# Values estimated by a neural network for real and hypothetical materials (not calculations)

Crystal & Space group & Method & Spin-splitting parameter α of the conduction band [eV Å] \\
\hline
Si14H20BN & P21/m & ML-r2SCAN+SOC & 0.0000 \\
Sc(GeN2)Cl & P21/m & ML-r2SCAN+SOC & 0.0000 \\
KCo(NH2)4 & P21/c & ML-r2SCAN+SOC & 0.0000 \\
Al4Cu2Te3Se3Br2 & P21/c & ML-r2SCAN+SOC & 0.0000 \\
GaTiF7 & P21/c & ML-r2SCAN+SOC & 0.0000 \\
ordered CsK0.5Na0.5As3 & Fmmm & ML-r2SCAN+SOC & 0.0000 \\
ordered Ba0.5Sr0.5SO3 & P21/c & ML-r2SCAN+SOC & 0.0000 \\
Mg9TeP4Br2O20 & Cmc21 & ML-r2SCAN+SOC & 0.0805 \\
B14H10Cl2N2 & P21/c & ML-r2SCAN+SOC & 0.0000 \\
Ra3(AsO3)P & P63/mmc & ML-r2SCAN+SOC & 0.0000 \\
CsCoC4O4 & C2/c & ML-r2SCAN+SOC & 0.0000 \\
CsC6OBr5 & P-1 & ML-r2SCAN+SOC & 0.0000 \\
Sr2Ca2MgGeTeO10 & P21/c & ML-r2SCAN+SOC & 0.0000 \\
SrZrSnSe3S & P21/m & ML-r2SCAN+SOC & 0.0000 \\
Rh6MoO12 & R-3 & ML-r2SCAN+SOC & 0.0000 \\
Li2Ca2CeTe5 & C2/m & ML-r2SCAN+SOC & 0.0000 \\
Ca2Pd(SO4)2 & P-1 & ML-r2SCAN+SOC & 0.0000 \\
ScZrSbO6 & P-31c & ML-r2SCAN+SOC & 0.0000 \\
Cs3Li2CeCl9 & P-3m1 & ML-r2SCAN+SOC & 0.0000 \\
IrAsTe & P21/c & ML-r2SCAN+SOC & 0.0000 \\
Na4Zr2TiO4(SiO3)4 & C2/c & ML-r2SCAN+SOC & 0.0000 \\
Th(MgO4)F & C2/m & ML-r2SCAN+SOC & 0.0000 \\
SrBeHf2N4 & Cmcm & ML-r2SCAN+SOC & 0.0000 \\
Ca2Ti7O16 & R-3 & ML-r2SCAN+SOC & 0.0000 \\
Rb3U2O6(PO4) & C2/c & ML-r2SCAN+SOC & 0.0000 \\
LaCe2CuN4 & Cmcm & ML-r2SCAN+SOC & 0.0000 \\
K4La2GePd2I10Cl4 & P-1 & ML-r2SCAN+SOC & 0.0000 \\
Ba4ScMoReO12 & R3m & ML-r2SCAN+SOC & 0.1068 \\
Se19H15NO2S & P-1 & ML-r2SCAN+SOC & 0.0000 \\
LiWTaO6 & P63mc & ML-r2SCAN+SOC & 0.2593 \\
AgCdCl3 & C2/m & ML-r2SCAN+SOC & 0.0000 \\
Ba(GaH4)2 & P42/m & ML-r2SCAN+SOC & 0.0000 \\